Pd2CoRu (space group I4/mmm) by ML-r2SCAN -> electron-phonon resistivity at 300 K 15 μΩ·cm
scandium zirconium nitride (ScZr$_2$N$_3$) (space group P-3m1, #164) by ML-r2SCAN -> electron-phonon resistivity at 300 K 16 μΩ·cm
barium vanadium antimonide (BaV$_2$Sb$_2$) (space group P-1, #2) by ML-r2SCAN -> electron-phonon resistivity at 300 K 169 μΩ·cm
barium calcium silicide (BaCa$_2$Si) (space group C2/m, #12) by ML-r2SCAN -> electron-phonon resistivity at 300 K 101 μΩ·cm
MnIn4 (space group Cmcm) by ML-PBEsol -> electron-phonon resistivity at 300 K 41 μΩ·cm
Li$_{10}$Sc$_5$Al$_5$Co$_4$Cu$_2$ (space group P4$_2$/m, #84) by ML-r2SCAN -> electron-phonon resistivity at 300 K 59 μΩ·cm
intermetallic NiCuGa (space group P4/mcc, #124) by ML-r2SCAN -> electron-phonon resistivity at 300 K 8 μΩ·cm
MnNi$_{40}$B$_{12}$Mo$_8$W$_2$ (space group P3m1, #156) by ML-r2SCAN -> electron-phonon resistivity at 300 K 60 μΩ·cm